Machine-learning estimates, not calculations

Crystal; Space group; Case; Theory; Result
zinc-blende GaAs; -; F at an As site next to interstitial H; estimated HSE06; binding energy (positive if they attract) (F_As(0) + H_i(-1) → F_As–H_i(-1)) 1.51 eV
HfO2; Pca21; I on O's site next to Mg on Hf's site; estimated HSE06; binding energy (positive if they attract) (I_O(+3) + Mg_Hf(0) → I_O–Mg_Hf(+3)) 2.99 eV